Properties predicted by machine learning for real and hypothetical materials (not simulated directly)

Calculations on a (10-10)-oriented surface of Ca<sub>3</sub>IrH<sub>7</sub> (P6<sub>3</sub>/mmc) (from the bulk band edges) with ML-r2SCAN yield a valence band maximum below the vacuum level of 2.86 eV.
With ML-r2SCAN, we obtain for a (111)-oriented surface of Si<sub>6</sub>Ga<sub>2</sub>O (Fm-3m) (from the bulk band edges) a valence band maximum below the vacuum level of 4.90 eV.
With ML-r2SCAN, we obtain for a (100)-oriented surface of Ca<sub>3</sub>HfZr<sub>2</sub>N<sub>6</sub> (C2/m) (from the bulk band edges) a valence band maximum below the vacuum level of 3.39 eV.
Calculations on a (2-1-13)-oriented surface of Sc<sub>15</sub>In<sub>16</sub>GaO<sub>48</sub> (R3) (from the bulk band edges) with ML-HSE06 yield a valence band maximum below the vacuum level of 7.68 eV.
Calculations on a (111)-oriented surface of CaYS<sub>2</sub>F (P4/nmm) (from the bulk band edges) with ML-HSE06 yield a valence band maximum below the vacuum level of 5.70 eV.
Calculations on a (001)-oriented surface of SrAlB<sub>3</sub>O<sub>7</sub> (Cmme) (from the bulk band edges) with ML-r2SCAN yield a valence band maximum below the vacuum level of 7.12 eV.
Calculations on a (010)-oriented surface of YTeO<sub>3</sub> (P2<sub>1</sub>/c) (from the bulk band edges) with ML-r2SCAN yield a valence band maximum below the vacuum level of 5.18 eV.
With ML-HSE06, we obtain for a (100)-oriented surface of Al<sub>5</sub>Sb<sub>4</sub>P (Pna2<sub>1</sub>) (from the bulk band edges) a valence band maximum below the vacuum level of 5.30 eV.
With ML-r²SCAN+rVV10, we obtain for the (301) surface of Ag2IrF6 (P42/mnm) (from the bulk band edges) a valence band maximum below the vacuum level of 6.63 eV.
With ML-HSE06, we obtain for a (001)-oriented surface of Na<sub>2</sub>Ti<sub>2</sub>O<sub>5</sub> (P2<sub>1</sub>/c) (from the bulk band edges) a valence band maximum below the vacuum level of 6.26 eV.
With ML-HSE06, we obtain for a (11-20)-oriented surface of Sm<sub>2</sub>Te<sub>2</sub>Se (R-3m) (from the bulk band edges) (remark: 4f levels left out) a valence band maximum below the vacuum level of 5.05 eV.
With ML-HSE06, we obtain for a (011)-oriented surface of GeAs<sub>2</sub>S<sub>5</sub> (P-1) (from the bulk band edges) a valence band maximum below the vacuum level of 6.46 eV.
With ML-HSE06, we obtain for a (10-1)-oriented surface of Ta<sub>2</sub>Se<sub>9</sub> (P-1) (from the bulk band edges) a valence band maximum below the vacuum level of 5.29 eV.
With ML-r2SCAN, we obtain for a (10-11)-oriented surface of Pb<sub>3</sub>P<sub>6</sub>O<sub>6</sub>N<sub>8</sub> (P-3) (from the bulk band edges) a valence band maximum below the vacuum level of 6.05 eV.
Calculations on the (10-10) surface of CsV(SeO4)2 (P-3) (from the bulk band edges) with ML-r²SCAN+U yield a valence band maximum below the vacuum level of 6.86 eV.
Calculations on a (110)-oriented surface of C<sub>24</sub>H<sub>8</sub> (Cmc2<sub>1</sub>) (from the bulk band edges) with ML-r2SCAN yield a valence band maximum below the vacuum level of 5.07 eV.
Calculations on the (001) surface of Ta3Tl3Au2O11 (P-1) (from the bulk band edges) with ML-r2SCAN yield a valence band maximum below the vacuum level of 5.02 eV.
With ML-HSE06, we obtain for a (011)-oriented surface of Sr<sub>2</sub>Sn(BO<sub>3</sub>)<sub>2</sub> (P2<sub>1</sub>/c) (from the bulk band edges) a valence band maximum below the vacuum level of 5.44 eV.
With ML-r2SCAN, we obtain for a (001)-oriented surface of RbO<sub>3</sub> (P2<sub>1</sub>/c) (from the bulk band edges) a valence band maximum below the vacuum level of 5.08 eV.
With ML-r²SCAN+rVV10, we obtain for the (010) surface of Ca4H14MnN8O6 (P-1) (from the bulk band edges) a valence band maximum below the vacuum level of 4.45 eV.
Calculations on a (100)-oriented surface of Mg<sub>16</sub>Ti<sub>7</sub>GeO<sub>32</sub> (C2) (from the bulk band edges) with ML-r2SCAN yield a valence band maximum below the vacuum level of 6.46 eV.
With ML-r2SCAN, we obtain for a (001)-oriented surface of AsTeO<sub>4</sub>Br (P4/n) (from the bulk band edges) a valence band maximum below the vacuum level of 7.53 eV.
With ML-r2SCAN, we obtain for a (100)-oriented surface of HgS<sub>2</sub>O<sub>7</sub> (P2<sub>1</sub>/c) (from the bulk band edges) a valence band maximum below the vacuum level of 8.70 eV.
Calculations on the (10-2) surface of Na3InO3 (P-1) (from the bulk band edges) with ML-HSE06 yield a valence band maximum below the vacuum level of 5.00 eV.
Calculations on the (110) surface of InScN2 (Pmc21) (from the bulk band edges) with ML-HSE06 yield a valence band maximum below the vacuum level of 5.20 eV.
Calculations on the (101) surface of CrGa4FeCu2O12 (I-42d) (from the bulk band edges) with ML-HSE06 yield a valence band maximum below the vacuum level of 6.86 eV.
With ML-r²SCAN+U, we obtain for a (100)-oriented surface of ZrCrO<sub>3</sub> (Aea2) (from the bulk band edges) a valence band maximum below the vacuum level of 4.34 eV.
Calculations on a (100)-oriented surface of CuAg<sub>2</sub>P<sub>30</sub> (P-1) (from the bulk band edges) with ML-HSE06 yield a valence band maximum below the vacuum level of 5.34 eV.
With ML-HSE06, we obtain for a (110)-oriented surface of K<sub>2</sub>AgAs (Cmcm) (from the bulk band edges) a valence band maximum below the vacuum level of 2.74 eV.
Calculations on a (210)-oriented surface of BaRaGdPaO<sub>6</sub> (Fm-3m) (from the bulk band edges) with ML-HSE06 yield a valence band maximum below the vacuum level of 5.00 eV.
With ML-r2SCAN, we obtain for the MnH₆C₂P₂O₆(010) surface (P-1) (from the bulk band edges) a valence band maximum below the vacuum level of 5.63 eV.
With ML-HSE06, we obtain for the (010) surface of Nd2MoO4(SeO3)2 (P-1) (from the bulk band edges) (remark: 4f levels left out) a valence band maximum below the vacuum level of 7.78 eV.